| Crystal | Space group | Theory | Remark | Highest-frequency Γ mode without LO–TO splitting [cm^-1] |
|---|---|---|---|---|
| BaNa6Cr3CO15 | P-1, triclinic | ML-DFT-r2SCAN | without LO-TO splitting | 1246 |
| Tl3LaO6 | C2, monoclinic | ML-DFT-r2SCAN | without LO-TO splitting | 556 |
| SrMgHf7O16 | P1, triclinic | ML-PBE0 | without LO-TO splitting | 782 |
| Sr10AcIn4AsSe13 | C2/c | ML-DFT-r2SCAN | without LO-TO splitting | 194 |
| PdS2 | Fd-3m | ML-DFT-r2SCAN | without LO-TO splitting | 377 |
| La2ZnPtO6 | R-3, rhombohedral | ML-DFT-r2SCAN | without LO-TO splitting | 658 |
| Bi2Zr4O11 | C2/m, monoclinic | ML-DFT-HSE06 | without LO-TO splitting | 812 |
| Sc3YO6 | R-3, rhombohedral | ML-DFT-r2SCAN | without LO-TO splitting | 675 |
| Ba3WO6 | P21/c, monoclinic | ML-r2SCANh | without LO-TO splitting | 786 |
| Mg14CaZnO16 | P4/mmm, tetragonal | ML-r2SCANh | without LO-TO splitting | 653 |
| TcW(PO4)2 | P21/m, monoclinic | ML-r2SCAN+U | without LO-TO splitting | 1215 |
| Sr3Ag2Sn2Se2S5 | P-1 | ML-DFT-r2SCAN | without LO-TO splitting | 334 |
| spinel MnCr2O4 | - | ML-PBEsol+U | without LO-TO splitting | 666 |
| LiInGe2O6 | Cc, monoclinic | ML-HSEsol | without LO-TO splitting | 913 |
| Mo7CS16 | Cm | ML-DFT-r2SCAN | without LO-TO splitting | 662 |
| ordered Ra2Sn0.5Si0.5S4 | Pmc21, orthorhombic | ML-DFT-r2SCAN | without LO-TO splitting | 514 |